formula	symmetry	system	functional	remark	result
single-layer bismuth oxybromide/nickel ditelluride interface	-	-	ML-r2SCAN+rVV10	-	work per unit area to rigidly separate the interface 0.24 J/m^2
germanium(110) (Fd$\bar{3}$m)/Si$_2$CN$_4$(100) (Aea2) interface	-	-	ML-r2SCAN+rVV10	this method failed a lab check	ideal work of separation 1.13 J/m^2
amorphous Si$_{0.58}$Mg$_{0.33}$Y$_{0.09}$O$_{0.361}$N$_{0.843}$	-	-	ML-r2SCAN+rVV10	a learned potential made the glass	mass density 3.20 g/cm3
Hf$_2$Bi$_6$Te$_3$Se$_2$	R3	(0001) slab	ML-RPBE	-	DFT (RPBE) adsorption energy for H* 0.61 eV
Ta$_2$Pd$_9$Ga	P4/mmm	migration of the Pd vacancy, path: the easiest	ML-r2SCAN on a learned potential's paths	-	migration energy barrier 1.15 eV
YBiO$_4$	I4$_1$/amd	(111) slab	ML-r2SCAN	-	γ$_{surf}$ 0.82 J/m^2
amorphous Si40Fe24Ge23P13 oxide	-	-	ML-r2SCAN	a learned potential made the glass	dielectric constant κ (static) 5.52
tungsten carbide (10$\bar{1}$0) (P$\bar{6}$m2)/HZO(110) (P$\bar{1}$) [baddeleyite (110)] interface, coincidence cell 4	-	-	ML-r2SCAN+rVV10 with HSE06 band edges	this method failed a lab check	Schottky barrier height for electrons 2.23 eV